Machine-learning estimates, not calculations

| formula | functional | interface separation energy [J m-2] |
|---|---|---|
| Pm-3m NdB6(111) on Pm-3n V3Sn(100) | ML-r2SCAN+rVV10 | 2.82 |